Predictions of a model fitted to DFT for known or invented materials

ML-r2SCAN run on C1 Si3 Sr5 in Cm, #8 finished: predicted Eg^SOC = 0.01 eV
ML-r2SCANh run on Cd3 Ni1 O9 Ta2 in P-3m1, #164 finished: predicted Eg^SOC = 3.31 eV
ML-HSE06 run on KLa(CO3)2 in R-3 finished: predicted Eg^SOC = 6.40 eV
ML-HSE06 run on Cs4 Mg2 O9 Si2 Sr1 in C2, #5 finished: predicted Eg^SOC = 5.40 eV